This document contains no calculations or measurements, only machine-learned estimates of what each named method would give. Some random noise has been added.

If estimated r2SCAN is used for the tellurium-on-Si substitution at the interface that Si (110) forms with V3Ge (remark: an idealized interface), the resulting interfacial dopant segregation energy is -2.1 eV.
The estimated r2SCAN prediction for the segregation energy per dopant atom of phosphorus on a host lattice site at the buried interface of Pt2Si-covered Si (111) (remark: an idealized interface) is -0.63 eV.
Density functional theory with estimated HSE06 puts the Eb (neutral pair from neutral constituents, positive = bound) for the N-S pair (N_i–S_P) in zinc-blende GaP (F-43m) at 1.5 eV.
Our estimated r2SCAN estimate of the segregation energy (negative when the best interface site is more stable than a site inside the semiconductor) for one vanadium atom in an interstitial position sitting between the ZrSi2 film and the SiGe (110) surface (remark: an idealized interface) is -2.45 eV.
For reference, the estimated HSE06 binding energy of the complex (> 0 is attractive) for neutral pair from neutral constituents for the Al-Ca pair (Al_Si–Ca_Ge) in zinc-blende Si0.5Ge0.5 (F-43m, cubic, an ordered alloy) is 0.5 eV.
The entry for the gold-zirconium pair (Au(Ga)–Zrᵢ) in CuAu-I ordered InGaAs₂ (#115, ordered alloy structure) records the estimated HSE06 binding energy E_b for neutral pair from neutral constituents (positive = bound) as 1.78 eV.
For a W_{i}-Bi_{Si} pair in zincblende SiGe (an ordered alloy), the binding energy (positive if bound) for neutral pair from neutral constituents at the estimated HSE06 level of theory is -0.3 eV.
System: HfO2 (001) (baddeleyite structure) coated with Ru (0001), with 1/4 ML of oxygen at the boundary (remark: not checked against measurements); functional: estimated r2SCAN; work of separation after relaxation: 1.48 J m-2.
